Estimates for ideal, clean interfaces

1. tetragonal Nb5Te4 (110)/tetragonal Zr2Ni (211) interface: estimated r²SCAN+rVV10 work of separation 2 J/m²
2. tetragonal Pt2Si (100)/cubic LaRh2 (100) interface: estimated r²SCAN+rVV10 work of separation 3.2 J/m²
3. BeO (11−20) (wurtzite structure) covered by V (110): estimated r²SCAN+rVV10 (remark: this method failed a lab check: a work of adhesion's change between two substrates) work of separation 1.5 J/m²
4. orthorhombic ZrSi2 (010)/cubic GeTe (100) interface: estimated r²SCAN+rVV10 (remark: this method failed a lab check: work of separation) work of separation 1.9 J/m²
5. P63/mmc Co(0001) on P63mc ZnS(0001)B: estimated r²SCAN+rVV10 (remark: this method failed a lab check: work of separation) work of separation 2.1 J/m²
6. cubic BeS (110)/monoclinic As2S3 (010) interface: estimated r²SCAN+rVV10 work of separation 0.2 J/m²
7. orthorhombic CuSe2 (101)/orthorhombic P (010) interface: estimated r²SCAN+rVV10 (remark: this method failed a lab check: work of separation) work of separation 0.3 J/m²
8. I4/mmm TiGa3(001) on I4/mmm Dy2O2Te(103): estimated r²SCAN+rVV10 (remark: this method failed a lab check: work of separation) work of separation 1.3 J/m²